Estimates, from a fitted model

For each compound: ML-estimated band gap [eV]; ML-estimated enthalpy of formation [eV/atom]; ML-estimated Debye temperature [kelvin]; ML-estimated volume per atom [Å³]; ML-estimated hardness [gigapascals]
TbKS$_{4}$ (terbium potassium sulfide) = 2.42 -1.5 281 23.7 2.45
Cs$_{2}$Na$_{0.9}$Li$_{0.1}$ErCl$_{6}$ = 7.17 -2.5 192 30.2 0.83
MnCrBiO$_{5}$ (manganese chromium bismuth oxide) = 1.24 -1.9 370 12.13 6.8
Cs4CuBi2Cl12 (C2/m) = 2.07 -1.6 141 31.7 1.04
Cs$_{0.8}$Rb$_{0.2}$Cl (cesium rubidium chloride) = 7.92 -2.3 168 35.6 0.234
Si5Te7 = 1.85 -0.15 150 31.6 1.51
MgCl$_{2}$O$_{6}$ = 7.81 -0.68 315 14.12 1.99
Ba$_{2}$SiTe$_{2}$S$_{1.4}$Se$_{0.6}$ = 2.09 -1.6 176 32.0 2.20
Mg0.9Ca0.1F2 = 11.77 -3.9 577 11.21 3.77
Ga$_{1.29}$Sb$_{0.71}$Te$_{0.3}$ = 0.73 -0.28 250 27.8 3.61
In2Se2.07Te0.93 = 1.57 -0.57 158 32.9 1.54
CsZnCl$_{3}$ (cesium zinc chloride) = 6.40 -1.9 152 30.5 0.76
barium nitride = 0.82 -0.67 164 27.6 2.31
Ag$_{12}$P$_{4}$S$_{13}$ = 2.41 -0.24 161 20.6 1.32
OsSbO = 1.11 -0.68 383 15.16 10.7
Co$_{3}$Ga$_{2}$Te$_{6}$ (cobalt gallium telluride) = 0.58 -0.32 208 24.3 2.74
FeBiTeO6 = 2.29 -1.4 393 12.81 6.7
Ca$_{2}$Gd$_{2}$Pb$_{3}$O$_{11}$ (calcium gadolinium lead oxide) = 2.49 -2.3 353 14.02 6.0
PbTiS3 = 0.91 -1.1 220 21.9 1.34
SbTa$_{2}$NO$_{5}$ = 2.58 -2.3 382 12.77 7.7
CsPbAsS$_{5}$ = 2.02 -0.52 164 28.5 1.06
NaCl$_{0.9}$H$_{0.1}$ = 7.48 -1.9 311 21.8 0.289
BiSe$_{0.98}$S$_{0.02}$I = 1.32 -0.35 127 32.0 0.71
Lu$_{2}$SiCO$_{7}$ = 6.97 -3.1 434 11.47 7.8